Estimates, from a fitted model

Columns: ML-estimated band gap [eV]; ML-estimated modulus of rigidity [gigapascals]
Gd₀.₆Sc₁.₄Se₃ is 1.10, 34.1
R-3 Y₄Si₃S₆O₆ is 3.84, 38.9
Zn₀.₀₈Hg₀.₉₂S is 1.31, 15.2
Li₂O₃Se is 5.27, 24.8
Te0.95O0.05 is 0.41, 15.5
SrCuC₁.₂₅Si₀.₇₅O₆ is 3.17, 32.7
BaTe₃As is 0.84, 13.4
Ga₈FeSb₂Se₁₀ is 1.54, 22.9
In₀.₉₇Fe₀.₀₃PO₄ is 4.65, 54
In₂Ni₂O₅ is 2.42, 68
Si₀.₈Sn₀.₂ is 0.79, 51
Ba₀.₀₄Ca₀.₉₆Mg₂As₂ is 1.69, 38.7
CsCaSiO₃F is 7.08, 34.0
Mg₂GaAgTe₄ is 1.90, 14.7
Os₆FeO₁₃ is 0.68, 100
K₄Pt₃S₁₄ is 1.73, 12.8